Estimates from a network trained on simulations for known or invented materials (not simulated directly):

Sn₃AgCu₂Ca₉ [Pnma, orthorhombic]; ML-r²SCAN; bulk modulus 35.0 GPa